Surrogate-model predictions

estimated DFT-HSE06 gives interstitial C next to interstitial Co in diamond cubic Si (Fd-3m) a complex binding energy for neutral defects (energy cost of separating the pair) of 1.56 eV. ML-DFT-HSE06 predicts that B on Hf's site next to Mo on Hf's site in monoclinic HfO2 (P21/c) (remark: shallow levels aren't counted) has a (2+/+) charge transition level above the VBM of 0.54 eV.